These notes report only estimates from a machine-learned model of what the named methods would give, not calculations or measurements. Some random noise has been added.

We consider Y(0001) deposited over 0.70 ML of fluorine on MoB(112) (remark: this method has passed no lab check, and failed one on pairs that react), for which the estimated r2SCAN+rVV10 work of separation (relaxed separated slabs minus the joined interface, per unit area, with the impurity on its preferred side) is 3.18 J/m².
The table lists the estimated HSE06 pairing energy for neutral pair from neutral constituents (isolated defects minus complex) for a Mn–Cd defect pair (Mn_Ge–Cd_Ge) in zinc-blende Si0.5Ge0.5 (ordered alloy) as 0.5 eV.
For reference, the estimated HSE06 binding energy (positive if they attract) (between neutral defects) for a cobalt–antimony defect pair (Co<sub>i</sub>–Sb<sub>Zr</sub>) in baddeleyite (ZrO<sub>2</sub>) is about 0.6 eV.
The short answer is that the estimated HSE06 binding energy of the added interstitial for α-Ge containing one platinum atom in an interstitial position attached to the vacancy-centred SeV cluster (remark: all defects neutral) is about 3.2 eV.
Within the estimated HSE06 approximation, the binding energy (positive if they attract) (between neutral defects) for the S_{P}–Na_{i} pair in ZB InP takes the value 0.3 eV.
As for NiAl(110) on MgF2(110) with nitrogen at an areal density of 6.3 nm^-2 between them (remark: this method failed a lab check: a work of adhesion's change between two substrates), the interfacial work of separation (both surfaces relaxed, impurity retained by the one that binds it more strongly) with estimated r2SCAN+rVV10 comes out at 1.01 J/m².
Property: best-site segregation energy (interface minus semiconductor interior); system: zinc on the Si sublattice at the interface of SiGe(001) with an overlayer of Re (remark: an idealized interface); estimated r²SCAN value: -1.3 eV.
